# Values estimated by a neural network for real and hypothetical materials (not first-principles results)

tetragonal Ba4Sb2O(001) on a cubic La2Zr2O7(110) substrate / ML-r²SCAN+rVV10 with HSE06 band edges / valence offset (film less substrate) 3.8 eV
AlGaAs2(001) covered by V2AlC / ML-r²SCAN with HSE06 band edges (remark: this method failed a lab check) / electron barrier 0.8 eV
V4FeIr3Rh10 [P4/mmm] / ML-r2SCAN / plasma frequency 4.3 eV
CdSe(0001) covered by HfRu / ML-r2SCAN / interface energy 0.5 J/m²
Cs2Sr4O5 [P-3m1] / ML-r²SCAN+rVV10 / bulk modulus 53 GPa
Ca2NH [R-3m], (10-11) face / ML-r2SCAN / surface energy 0.8 J/m²
TlV4In6Cl12F2 [P4/mmm] / ML-r²SCAN+U / estimated band gap 0.5 eV
AgNTe2 [Cmmm], (041) surface / an ML model of the study of adsorption in HSE06 (starting from r²SCAN's structures) / adsorption energy of H by HSE06 0.2 eV
rhombohedral CaSnO3(0001) grown on orthorhombic Ta3N5(001), lattice match 2 / ML-r²SCAN+rVV10 (remark: this method failed a lab check) / work of separation 1.7 J/m²
BiAl3Te6 [P-31c], (2-1-11) surface / ML-r²SCAN+rVV10 / surface energy 0.3 J/m²
Na2LiNb2Ga3O10 [C2/m] / ML-HSE06 / estimated band gap 1.9 eV
bcc Nb, single indium impurity atom / ML-r2SCAN / heat of solution from its element -0.3 eV